Estimates for ideal, clean interfaces

With ML-r2SCAN+rVV10, we obtain for K₂Pt(111) (Fm3̄m) on top of boron nitride (0001) (P6₃/mmc) a work of separation of 0.31 J/m2.
With ML-r2SCAN+rVV10, we obtain for SrBiO₃(011) (P2₁/c) on top of BaCu₂O₂(100) (I4₁/amd) a work of separation of 1 J/m2.
Calculations on dysprosium dihydride (111) (Fm3̄m) on top of K₂Pt(111) (Fm3̄m) with ML-r2SCAN+rVV10 (remark: this method failed a lab check: work of separation) yield a work of separation of 0.71 J/m2.
With ML-r2SCAN+rVV10, we obtain for Pm-3m Pd3Sn(111) on Fd-3m LaPt2(111) a work of separation of 2.94 J/m2.
Calculations on Fd-3m LaPt2(111) on Fm-3m Co(111) with ML-r2SCAN+rVV10 yield a work of separation of 2.97 J/m2.
Calculations on R-3m RbPrSe2(10-11) on P-3m1 SrMg2Sb2(0001) with ML-r2SCAN+rVV10 yield a work of separation of 0.41 J/m2.
With ML-r2SCAN+rVV10, we obtain for NbGa₃(001) (I4/mmm) on top of magnesium(0001) (P6₃/mmc) a work of separation of 2.23 J/m2.
Calculations on gold(100) (Fm3̄m) on top of Ta₆S(001) (C2/c) with ML-r2SCAN+rVV10 yield a work of separation of 4.3 J/m2.
Calculations on a film of AgMg(110) on Ta-terminated ε-TaN-structured tantalum nitride (0001) with ML-r2SCAN+rVV10 (remark: this method has passed no lab check, and failed one on pairs that react) yield a work of separation of 3.62 J/m2.
Calculations on a film of strontium(001) on cobalt monosilicide (001) with ML-r2SCAN+rVV10 (remark: this method has passed no lab check, and failed one on pairs that react) yield a work of separation of 2.08 J/m2.
Calculations on vanadium(111) (Im3̄m) on top of iron rhodium (111) (Pm3̄m) with ML-r2SCAN+rVV10 yield a work of separation of 5.86 J/m2.
With ML-r2SCAN+rVV10, we obtain for dinickel silicide (001) (Pnma) on top of LiPb(011̄2) (R3̄m) a work of separation of 2.29 J/m2.
With ML-r2SCAN+rVV10, we obtain for tantalum diantimonide (201̄) (C2/m) on top of AgScO₂(011̄2) (R3̄m) (remark: this method failed a lab check: work of separation) a work of separation of 0.72 J/m2.
Calculations on Fd-3m Bi2Ru2O7(100) on Fd-3m HfMo2(100) with ML-r2SCAN+rVV10 yield a work of separation of 5.43 J/m2.
With ML-r2SCAN+rVV10, we obtain for a film of AgMg(110) on hafnium monosilicide (210) (remark: this method has passed no lab check, and failed one on pairs that react) a work of separation of 2.14 J/m2.
With ML-r2SCAN+rVV10, we obtain for AgMg(110) on Sc-ended ScB2(0001) (aluminium diboride structure) (remark: this method has passed no lab check, and failed one on pairs that react) a work of separation of 2.29 J/m2.
With ML-r2SCAN+rVV10, we obtain for molybdenum dioxide (101) (P4₂/mnm) on top of TmMg(100) (Pm3̄m) a work of separation of 4.2 J/m2.
With ML-r2SCAN+rVV10, we obtain for SmRh(111) (Pm3̄m) on top of zinc telluride (110) (F4̄3m) (remark: this method failed a lab check: work of separation) a work of separation of 1.76 J/m2.
Calculations on hafnium diboride (112̄0) (P6/mmm) on top of Ni₅Ge₃(110) (C2) with ML-r2SCAN+rVV10 yield a work of separation of 4.09 J/m2.
Calculations on copper cadmium germanium sulfide (110) (Pmn2₁) on top of platinum(II) sulfide (110) (P4₂/mmc) with ML-r2SCAN+rVV10 yield a work of separation of 0.93 J/m2.
Calculations on Gd₂BiO₂(103) (I4/mmm) on top of Mn₂Au(001) (I4/mmm) with ML-r2SCAN+rVV10 yield a work of separation of 2.16 J/m2.
With ML-r2SCAN+rVV10, we obtain for LiZn(110) (Fd3̄m) on top of cadmium germanium arsenide (101) (I4̄2d) (remark: this method failed a lab check: work of separation) a work of separation of 1.29 J/m2.
With ML-r2SCAN+rVV10, we obtain for tungsten(110) (Im3̄m) on top of niobium gallium carbide (101̄0) (P6₃/mmc) a work of separation of 2.91 J/m2.
Calculations on platinum manganese (110) (P4/mmm) on top of indium tantalate (111̄) (P2/c) with ML-r2SCAN+rVV10 (remark: this method failed a lab check: work of separation) yield a work of separation of 1.47 J/m2.